A fitted model's guesses for real and hypothetical materials.

At the ML-r²SCAN shifted to the HSE06 gap level, Hf2SiN4 (P21/c) shows a birefringence at long wavelengths of 0.104. At the ML-r²SCAN shifted to the HSE06 gap level, MnKAlS4 (Imma) shows a birefringence at long wavelengths of 0.52. According to ML-r²SCAN shifted to the HSE06 gap, InMoO₄ (C2/c, #15) has a birefringence at long wavelengths of 0.197. At the ML-r²SCAN shifted to the HSE06 gap level, BaAgScF₆ (P-31c, #163) shows a birefringence at long wavelengths of 0.0121. According to ML-r²SCAN+U shifted to the HSE06 gap, Ba₅Cr₃O₁₂Br (Pbcm, #57) has a birefringence at long wavelengths of 0.0194. According to ML-r²SCAN+U shifted to the HSE06 gap, La₈Mn₃SiNiO₂₀ (Pm, #6) has a birefringence at long wavelengths of 0.095. At the ML-r²SCAN+rVV10 shifted to the HSE06 gap level, As₁₄H₁₉BF₂O₃ (R3m, #160) shows a birefringence at long wavelengths of 0.090. At the ML-r²SCAN shifted to the HSE06 gap level, Ca₆Ga(CN₂)₂N₃ (P2₁2₁2, #18) shows a birefringence at long wavelengths of 0.215. At the ML-r²SCAN+U shifted to the HSE06 gap level, K3ZnNi2F9 (P-3m1) shows a birefringence at long wavelengths of 0.0011. According to ML-r²SCAN shifted to the HSE06 gap, Li2Tm2US6 (C2/m) has a birefringence at long wavelengths of 0.148. According to ML-r²SCAN shifted to the HSE06 gap, RbCuPSe₃ (P2₁/c, #14) has a birefringence at long wavelengths of 0.238. At the ML-r²SCAN+rVV10 shifted to the HSE06 gap level, CsZnCeTe₃ (Cmcm, #63) shows a birefringence at long wavelengths of 0.129. At the ML-r²SCAN shifted to the HSE06 gap level, AgAlSeS (P1) shows a birefringence at long wavelengths of 0.055. At the ML-r²SCAN shifted to the HSE06 gap level, K₄Ca₃NiF₁₂ (Pm, #6) shows a birefringence at long wavelengths of 0.0028. According to ML-r²SCAN+U shifted to the HSE06 gap, CaCuAs₄O₁₂ (C2/c, #15) has a birefringence at long wavelengths of 0.051. According to ML-r²SCAN shifted to the HSE06 gap, Ba2Ca3Zn10W5N20 (I-42m) has a birefringence at long wavelengths of 0.033.